Machine-learning estimates, not calculations

Compound, Theory, Remark, Interfacial work of separation [J/m2]
Pm-3m SrZrO3(110) on top of R-3m CuAlO2(01-12), ML-r2SCAN+rVV10, -, 1.6
Fddd TiSi2(001) on top of Pm-3m ThRh3(100), ML-r2SCAN+rVV10, -, 5.31
Cmcm LaRh(010) on top of P4/mmm NbIr(101), ML-r2SCAN+rVV10, -, 2.57
Ccce AuSn4(010) on top of C2/c SnNb2O6(001), ML-r2SCAN+rVV10, this method failed a lab check: work of separation, 0.44
R-3 La4Ti3O12(10-14) on top of Fm-3m RbF(100), ML-r2SCAN+rVV10, -, 0.68
P6_3/mcm Zr5Si3(0001) on top of Fm-3m K2O(111), ML-r2SCAN+rVV10, this method failed a lab check: work of separation, 1.97
Pnna SnWO4(010) on top of R-3 ZnPdF6(01-12), ML-r2SCAN+rVV10, -, 1.97
I4/mmm WSi2(101) on top of I-42d CuPN2(100), ML-r2SCAN+rVV10, this method failed a lab check: work of separation, 2.79
I4/mmm Ba4As2O(001) on Cmcm InPO4(011), ML-r2SCAN+rVV10, -, 1.38
Pm-3m RbCaF3(110) on I-42d CuInTe2(110), ML-r2SCAN+rVV10, -, 0.64
F-43m InP(111)B on top of P4/nmm LaOF(101), ML-r2SCAN+rVV10, -, 0.7
Fm-3m Au(100) on P6/mmm ThNi2(10-11), ML-r2SCAN+rVV10, -, 2.97